Machine-learning estimates, not calculations

## quartz (silicon dioxide) (P3₂21), aluminum–vacancy complex (Al_Si–V_Si)
ML-predicted HSE06 results
remark: shallow levels aren't counted
ε(0/-) − Ev: 2.16 eV

## gallium(III) nitride (GaN), diffusion of interstitial fluorine, charge state +1
ML-predicted HSE06 results
migration barrier: 2.21 eV

## silicon (Si), palladium–nickel complex (Pd_Si–Niᵢ)
surrogate HSE06 results
remark: shallow levels aren't counted
ε(+/0) − Ev: 0.27 eV

## monoclinic hafnia (P2₁/c), diffusion of interstitial indium, charge state +1
ML-predicted r2SCAN results
migration barrier: 2.25 eV

## bixbyite indium(III) oxide, sulfur–tantalum complex (S_O–Ta_In)
surrogate HSE06 results
remark: shallow levels aren't counted
ε(4+/2+) − Ev: 1.01 eV

## hexagonal lanthana (P3̄m1), diffusion of interstitial scandium, charge state +1
estimated HSE06 results
migration barrier: 1.52 eV

## monoclinic zirconium dioxide, silicon–vacancy complex (Si_O–V_Zr)
ML-predicted HSE06 results
remark: shallow levels aren't counted
ε(-/2-) − Ev: 3.56 eV

## aluminum nitride (AlN), arsenic–vacancy complex (As_N–V_Al)
ML-estimated HSE06 results
binding energy Eb (energy released on pairing) for (As_N–V_Al)³⁺ formed from As_N²⁺ + V_Al⁺: 6.44 eV